# Properties predicted by machine learning for possibly hypothetical materials (not simulated directly)

crystalline HfC on amorphous HfO2 with 7 O/nm² between them by ML-r2SCAN meta-GGA (remark: a learned potential made the glass; this method failed a lab check) → effective work function 3.7 eV